Surrogate-model predictions

Within estimated r²SCAN+rVV10, TmIn3(100) [Pm-3m] on an YGe3(010) [Cmcm] substrate is found to have a work of separation of 2.1 J/m². YSi2(10-10) [P6/mmm] on a MoC(10-10) [P-6m2] substrate was studied in estimated r²SCAN+rVV10, where its work of separation equals 3.5 J/m². F-43m BeTe(100) on I-4 Cu2ZnSnSe4(001) was studied in estimated r²SCAN+rVV10, where its work of separation equals 1.8 J/m². Ta2Si(112) [I4/mcm] on a MgBe2N2(0001) [P-3m1] substrate was studied in estimated r²SCAN+rVV10 (remark: this method failed a lab check: work of separation), where its work of separation equals 1.8 J/m².